Surrogate-model predictions

estimated r2SCAN+rVV10 predicts that hexagonal Re(0001) on a cubic CsPbF3(110) substrate (remark: this method failed a lab check: work of separation) has a work of separation W_sep of 0.84 J/m².